Surrogate-model predictions

Cu<sub>i</sub> migration in SiC (F-43m, #216) (3C, charge state +2) was studied in surrogate DFT-r2SCAN, where its migration barrier equals 1.92 eV.